According to ML-r²SCAN+rVV10, a-Ge50Te36Bi14 (remark: a learned potential made the glass) has a modulus of elasticity in tension of 35 GPa. At the ML-r²SCAN+rVV10 level, amorphous Ti59Ni41 oxide (remark: a learned potential made the glass) shows a modulus of elasticity in tension of 121 GPa. At the ML-r²SCAN+rVV10 level, amorphous WO3-doped TiO2 (14 mol% WO3) (remark: a learned potential made the glass) shows a modulus of elasticity in tension of 101 GPa. According to ML-r²SCAN+rVV10, a-In57Te34Se6As3 (remark: a learned potential made the glass) has a modulus of elasticity in tension of 33 GPa. According to ML-r²SCAN+rVV10, amorphous Li50Co39Hf6Si5 oxynitride with 46% N (remark: a learned potential made the glass) has a modulus of elasticity in tension of 91 GPa. According to ML-r²SCAN+rVV10, amorphous Ta98Co2 at 2.781 g/cm³ (remark: a learned potential made the glass) has a modulus of elasticity in tension of 188 GPa. According to ML-r²SCAN+rVV10, a-Si0.66Zr0.19La0.15O1.76N0.11 (remark: a learned potential made the glass) has a modulus of elasticity in tension of 81 GPa. According to ML-r²SCAN+rVV10, amorphous Ta2O5-doped SrO (14.3 mol% Ta2O5) (remark: a learned potential made the glass) has a modulus of elasticity in tension of 59 GPa. At the ML-r²SCAN+rVV10 level, a-ZrO2-SiO2-La2O3 (22.7 mol% SiO2 and 3.1 mol% La2O3, balance ZrO2) (remark: a learned potential made the glass) shows a modulus of elasticity in tension of 116 GPa. At the ML-r²SCAN+rVV10 level, amorphous Ta2O5-doped Al2O3 (15 mol% Ta2O5) (remark: a learned potential made the glass) shows a modulus of elasticity in tension of 152 GPa. At the ML-r²SCAN+rVV10 level, amorphous Ge23As5Se39Te33 (remark: a learned potential made the glass) shows a modulus of elasticity in tension of 17 GPa. According to ML-r²SCAN+rVV10, a-Ta2O5-ZrO2-La2O3 (38.9 mol% Ta2O5 and 19.8 mol% La2O3, balance ZrO2) (remark: a learned potential made the glass) has a modulus of elasticity in tension of 99 GPa. According to ML-r²SCAN+rVV10, amorphous La2O3/B2O3/P2O5-doped SiO2 (12.9 mol% La2O3, 5.5 mol% B2O3 and 4.3 mol% P2O5) (remark: a learned potential made the glass) has a modulus of elasticity in tension of 60 GPa. At the ML-r²SCAN+rVV10 level, amorphous Sc45B30Zr21Hf4 oxide (remark: a learned potential made the glass) shows a modulus of elasticity in tension of 117 GPa. According to ML-r²SCAN+rVV10, a-HfO2-ZnO (49 mol% ZnO, balance HfO2) (remark: a learned potential made the glass) has a modulus of elasticity in tension of 120 GPa. At the ML-DFT-r2SCAN level, amorphous Fe79B18Ga3 (remark: a learned potential made the glass; the modulus is about 15% above a fully relaxed glass's) shows a modulus of elasticity in tension of 166 GPa.